Surrogate-model predictions

{"compound": "Cu3Au(111) on V-ended V3Si(111) (A15 structure)", "method": "surrogate r2SCAN+rVV10", "remark": "this method has passed no lab check, and failed one on pairs that react", "interface separation energy [J/m^2]": 3.47}
{"compound": "P-6m2 NbN(10-11) on Pnma BaSi2O5(100)", "method": "surrogate r2SCAN+rVV10", "remark": "this method failed a lab check: work of separation", "work of separation per unit area [J/m^2]": 1.17}
{"compound": "film of cubic Ho2O3 (100) on cubic Rb2SnCl6 (100)", "method": "surrogate r2SCAN+rVV10", "work of separation per unit area [J/m^2]": 0.55}
{"compound": "P63/mmc Cr2AlC(0001) on Pm-3m TbHg(111)", "method": "surrogate r2SCAN+rVV10", "work of separation per unit area [J/m^2]": 3.29}
{"compound": "Cmcm HfSi2(010) on R-3m Ti5Al2C3(0001)", "method": "surrogate r2SCAN+rVV10", "work of separation per unit area [J/m^2]": 5.14}
{"compound": "I4mm Pb2ZrTiO6(110) [perovskite (100)] on Amm2 BaTiO3(100)", "method": "surrogate r2SCAN+rVV10", "work of separation per unit area [J/m^2]": 2.46}
{"compound": "film of orthorhombic Ti6Ge5 (010) on cubic ScPt (110)", "method": "surrogate r2SCAN+rVV10", "work of separation per unit area [J/m^2]": 2.62}
{"compound": "film of CsCl-type PrCd (110) on rhombohedral Ti2O3 (01-12)", "method": "surrogate r2SCAN+rVV10", "work of separation per unit area [J/m^2]": 1.66}
{"compound": "film of trigonal SrGeTeO6 (11-20) on tetragonal InGaP2 (001) [zincblende (100)]", "method": "surrogate r2SCAN+rVV10", "work of separation per unit area [J/m^2]": 1.25}
{"compound": "film of FeB-type ZrGe (001) on orthorhombic W2C (101)", "method": "surrogate r2SCAN+rVV10", "work of separation per unit area [J/m^2]": 3.89}
{"compound": "film of CsCl-type TlCl (100) on monoclinic Cu2GeS3 (010)", "method": "surrogate r2SCAN+rVV10", "work of separation per unit area [J/m^2]": 0.44}
{"compound": "film of CsCl-type NdZn (110) on zinc-blende AlSb (110)", "method": "surrogate r2SCAN+rVV10", "remark": "this method failed a lab check: work of separation", "work of separation per unit area [J/m^2]": 1.68}
{"compound": "film of rhombohedral Ni3Se2 (10-11) on rhombohedral PdCoO2 (01-12)", "method": "surrogate r2SCAN+rVV10", "work of separation per unit area [J/m^2]": 1.48}
{"compound": "film of cubic Pd3Sn (111) on trigonal Ge2Sb2Te5 (0001)", "method": "surrogate r2SCAN+rVV10", "remark": "this method failed a lab check: work of separation", "work of separation per unit area [J/m^2]": 1.01}
{"compound": "W (110)/rock salt-structured SrO (110) interface", "method": "surrogate r2SCAN+rVV10", "remark": "this method failed a lab check: a work of adhesion's change between two substrates", "interface separation energy [J/m^2]": 1.89}
{"compound": "film of CrB-type TaB (001) on tetragonal CuInS2 (110)", "method": "surrogate r2SCAN+rVV10", "remark": "this method failed a lab check: work of separation", "work of separation per unit area [J/m^2]": 2.19}
{"compound": "P63/mmc Ti(0001) on Fd-3m HfW2(111)", "method": "surrogate r2SCAN+rVV10", "work of separation per unit area [J/m^2]": 5.75}
{"compound": "P-3m1 Ta2C(01-11) on Im-3m Li(110)", "method": "surrogate r2SCAN+rVV10", "work of separation per unit area [J/m^2]": 2.15}
{"compound": "film of tetragonal TiAl3 (001) on tetragonal Rb2HgO2 (001)", "method": "surrogate r2SCAN+rVV10", "remark": "this method failed a lab check: work of separation", "work of separation per unit area [J/m^2]": 0.46}
{"compound": "film of cubic Rb2TeCl6 (111) on InSe (0001) (P-6m2)", "method": "surrogate r2SCAN+rVV10", "work of separation per unit area [J/m^2]": 0.21}
{"compound": "film of α-Ti3SiC2 (0001) on cubic TaN (100)", "method": "surrogate r2SCAN+rVV10", "work of separation per unit area [J/m^2]": 3.56}
{"compound": "Pnma PtSi(011) on Cmc21 Mg2PN3(100)", "method": "surrogate r2SCAN+rVV10", "remark": "this method failed a lab check: work of separation", "work of separation per unit area [J/m^2]": 1.78}
{"compound": "CuAu (101)/β-YF3-structured YF3 (111) interface", "method": "surrogate r2SCAN+rVV10", "remark": "this method failed a lab check: a work of adhesion's change between two substrates", "interface separation energy [J/m^2]": 0.51}
{"compound": "film of cubic Si (110) on trigonal Er2O2Se (01-11)", "method": "surrogate r2SCAN+rVV10", "work of separation per unit area [J/m^2]": 1.26}